Values estimated by a neural network for real and hypothetical materials (not simulated directly):

Task: estimate the ML-DFT-r2SCAN result for the TaSi₂–ZnO (0001) interface.
Answer: interface energy -0.24 J/m²